Predictions of a model fitted to DFT for known or invented materials (not simulated directly)

- TiPd<sub>8</sub>Sb<sub>2</sub> (P-62m, No. 189): ML-PBEsol resistivity ρ at 300 K 38 μΩ·cm